Task: estimate the ML-DFT (r2SCAN) result for Mo in Ru at 500 K.
Answer: GB segregation free energy -0.2 eV

Task: estimate the ML-DFT (r2SCAN) result for a film of TiAl on H-terminated diamond(100).
Answer: energy per unit interface area 2.0 J/m²

Task: estimate the ML-DFT (r2SCAN) result for the (1 0 0) surface plane of monoclinic AgPd(SeO4)2 in C2/m (from the bulk band edges).
Answer: IP 7.6 eV

Q: What does ML-DFT (r2SCAN) give for orthorhombic KSnO(PO4) in Pna21?
A: The predicted band-gap energy is 4.0 eV.

Q: What does ML-DFT (r2SCAN) give for the (0 1 0) surface plane of orthorhombic Y8Re2NiSn in Pmn21?
A: The E_surf is 1.1 J/m².

Q: What does ML-RPBE give for the (1 0 0) surface plane of tetragonal Ca2GeSiP4 in I-4?
A: The RPBE adsorption energy of Cl is -1.2 eV.

Q: What does ML-DFT (r2SCAN) give for the (1-20) surface of Al2Fe2Cu3HgS8 in P-1 (from the bulk band edges)?
A: The IP is 5.7 eV.

Task: estimate the ML-r2SCAN+rVV10 result for two-layer Cd3Se2O6Br2 (remark: this method failed a lab check).
Answer: separation energy per unit area 0.29 J/m²

Q: What does an ML model of a dielectric-dependent hybrid+SOC give for the β-Al0.75Ga1.25O3/β-AlIn0.5Ga0.5O3 heterojunction (substrate: β-Ga2O3(010)) (remark: this method failed a lab check)?
A: The VBM of β-Al0.75Ga1.25O3 relative to β-AlIn0.5Ga0.5O3 is 0.1 eV.

Task: estimate the ML-PBEsol+SOC result for Y3Ga2Ag3Sb in Pbcn.
Answer: resistivity ρ at 300 K 59 μΩ cm

Q: What does ML-DFT (r2SCAN) give for the (2 1 0) surface plane of orthorhombic BeGeN2 in Pna21?
A: The IP is 5.8 eV.

Task: estimate the ML-r2SCAN+rVV10 result for the (130) surface of BaLaNaSe3 in Cmcm.
Answer: IP 4.6 eV

Task: estimate the ML-DFT (r2SCAN) result for the La_Pt + Pt_La antisite pair in tetragonal LaPd8Pt4 in I4/mmm (charge: 0).
Answer: formation energy of a close antisite pair 2.4 eV

Task: estimate the ML-RPBE result for the (1 1 0) surface plane of tetragonal Ru8Au in I4/mmm.
Answer: RPBE adsorption energy of H -0.4 eV

Task: estimate the ML-DFT (r2SCAN) result for triclinic Co2Hf2O7 in P-1.
Answer: rigidity modulus 80 GPa

Task: estimate the ML model of a dielectric-dependent hybrid+SOC result for PbTiO3/LaSc0.25In0.75O3 on SrTiO3(001) (remark: this method failed a lab check).
Answer: VBM of PbTiO3 relative to LaSc0.25In0.75O3 1.0 eV